Neural-network predictions for materials that may not exist (not simulated directly):

ML-HSE06 gives Pb4ZnBeTi4O14 (space group P-4) an estimated band gap of 3.70 eV.

ML-HSE06 predicts that RhSb₇O₁₉ (space group Amm2) has an estimated band gap of 1.65 eV.